Estimated by a model fitted to DFT

compound & theory & remark & result \\
\hline
CdF$_{2}$(111)/rhombohedral MoS$_{2}$(0001) junction & estimated r²SCAN+rVV10 & - & separation work 0.3 J/m² \\
interface between Nb(110) and N-ended tungsten carbide-structured TaN(10$\bar{1}$2) & estimated r²SCAN+rVV10 & this method has passed no lab check, and failed one on pairs that react & ideal work of separation (W$_{sep}$) 3.85 J/m² \\
ZrW$_{2}$(100)/KNbO$_{3}$(010) junction & estimated r²SCAN+rVV10 & this method failed a lab check: work of separation & separation work 1.92 J/m² \\
interface between Cu(001) and MoB(110) & estimated r²SCAN+rVV10 & this method has passed no lab check, and failed one on pairs that react & ideal work of separation (W$_{sep}$) 3.33 J/m² \\
hexagonal NbN(10$\bar{1}$0)/PbO(100) junction & estimated r²SCAN+rVV10 & this method failed a lab check: work of separation & separation work 0.54 J/m² \\
P4/mmm BaNb4O6(001) on P63/mmc Co(0001) & estimated r²SCAN+rVV10 & - & separation work 1.75 J/m² \\
Pmc21 AlGaN2(010) [wurtzite (10-10)] on R-3 Y6WO12(01-12) & estimated r²SCAN+rVV10 & - & separation work 1.62 J/m² \\
Ti(0001) on LiTaO3(10−10) (lithium niobate structure) & estimated r²SCAN+rVV10 & this method failed a lab check: a work of adhesion's change between two substrates & ideal work of separation (W$_{sep}$) 2.76 J/m² \\